Within ML-hybrid DFT (HSE06), the (20-23) AgGaO2 surface [P63/mmc] (from the bulk band edges) is found to have a VBM depth below vacuum of 5.87 eV. Within ML-HSE06 with spin–orbit coupling, AlP/In0.25Al0.75As0.3125P0.6875 on Al0.9375Ga0.0625As(001) (remark: this method failed a lab check) is found to have a VBO (first layer relative to the second layer) of -0.20 eV. Within ML-hybrid DFT (HSE06), Se on Sb's site in BaSb2B2O7 [R32] (remark: further charges may be stable) is found to have a (+1/0) charge transition level above the VBM of 2.76 eV. a Pt3Sn/InGaP2(001) Schottky contact was studied in ML-r2SCAN with HSE06 band edges (remark: this method failed a lab check), where its φBn equals 0.89 eV. amorphous Ge16As7Si6Se71 was studied in ML-r2SCAN with HSE06's shift (remark: a learned potential made the glass; this method failed a lab check), where its estimated band gap energy by the Tauc method equals 1.77 eV. C2/c Ba2ZnO3(001) on Fd-3m Ge(111) was studied in ML-r2SCAN+rVV10 with HSE06 band edges, where its VBO (film relative to the substrate) equals -2.97 eV. Within an ML model of a learned potential, amorphous Y36As35Ti29 oxide is found to have a mass density ρm of 4.48 g/cm³. SrInAlF6 [P312] was studied in ML-hybrid DFT (HSE06), where its electronic dielectric constant equals 2.30. Within ML-DFT (PBEsol), ZrVMg [I4/mmm] is found to have an estimated E_gap of 0.00 eV. Within ML-DD-r2SCANH with spin-orbit coupling, C17H17NO4Zn [P1] is found to have an estimated E_gap of 6.09 eV. the (112) HfRhGe3 surface [I4mm] was studied in ML-DFT (r2SCAN), where its surface energy γ equals 0.95 J/m2. the FeB-type TiSi(001)/Pt3Sn(111) interface was studied in ML-r2SCAN+rVV10 (remark: this method failed a lab check), where its interfacial work of separation equals 3.45 J/m2. Within ML-DFT (r2SCAN), Ca–W–Zn–O glass (25.4 at.% Ca, 9.7 at.% W, 5.2 at.% Zn and 59.7 at.% O) (remark: a learned potential made the glass) is found to have a static dielectric constant ε0 of 13.5. La on Hg's site in HgCd2SeS2 [Cmc21] was studied in ML-hybrid DFT (HSE06) (remark: further charges may be stable), where its (+1/0) charge transition level above the VBM equals 1.38 eV. GdMgSn [I4/mmm] was studied in ML-DFT (r2SCAN), where its B0 equals 59 GPa. the AlAs/In0.125Al0.0625Ga0.8125As0.75P0.25 heterojunction (substrate: Si(110)) was studied in ML-HSE06 with spin–orbit coupling (remark: this method failed a lab check), where its VBO (first layer relative to the second layer) equals -0.47 eV.